Formula, Space group, Theory, Intrinsic resistivity at 300 K [μΩ·cm]
Sc8V12Sb6P9N5, "Cmmm, no. 65", ML-r2SCAN meta-GGA, 106
ScZrNiPt, "C222, no. 21", ML-GGA-PBEsol, 31.9
Mo6AgC, "C2/m, no. 12", ML-r2SCAN meta-GGA, 45.5
ScMnPt, "P-62m, no. 189", ML-GGA-PBEsol, 86